Estimates, from a fitted model

For each compound: ML-estimated band gap [eV]; ML-estimated Debye temperature [K]; ML-estimated bulk modulus [gigapascals]; ML-estimated volume per atom [Å³]
TiH3CBr3 | 2.37 180 12 18.72
Mg0.7Zn0.3Se | 3.62 260 55 24.9
Ni2PBrO4 | 3.84 410 74 13.01
Fe2Te3O8 | 2.68 270 41 14.77
Cr0.05In0.95Cu0.68Ag0.3Te2 | 0.91 180 40 30.4
Na4MgGe1.9Si0.1Se6 | 2.54 220 31 24.4
ZnLaBa5S10 | 2.55 240 46 27.1
Sn2Cu4Gd2Ba2S11 | 1.88 260 56 22.3
ErMoN2.96O0.04 | 1.77 380 110 13.50
Rb0.01Pr0.99VS4 | 1.49 260 52 22.6
PtOS | 1.20 250 63 15.72
Ag5GaSe4 | 1.02 160 49 22.4
AlDy3S6 | 2.92 290 77 22.3
Sn3Ag4Ba6S16 | 2.21 230 46 25.6
Nd2SiS5 | 2.74 300 67 22.1
MgLa2Te4 | 1.42 190 43 33.3
Rb0.04Li0.96EuTiO4 | 3.51 470 130 11.74
Cd0.18In0.82Te0.05As0.95 | 0.43 230 58 28.0
NdSeF | 2.31 310 90 19.45
CdAl1.7In0.3S4 | 3.59 290 45 22.9
Cd4Te3Se0.7Be0.3 | 1.54 170 45 31.1
WSe0.1S1.9F6 | 2.92 170 13 17.25
HgZnTe2 | 0.66 170 44 30.6
TlHoSe2 | 1.50 180 43 28.3
K2Cd9In6TeS21 | 2.33 210 37 25.4
GaRbO2 | 4.88 340 74 16.41
tetragonal SrLi2GeSe4 [I-42m, tetragonal] | 2.55 240 36 23.9
Cd0.01In0.99Se0.03P0.97 | 1.41 290 68 25.4
NiTm2O4 | 3.26 380 160 11.81
tetragonal CdGeP1.96As0.04 [I-42d, tetragonal] | 1.70 340 78 22.3
CsZrCuF7 [Cmcm] | 4.07 260 27 16.02
AgBSeO | 2.65 190 32 17.51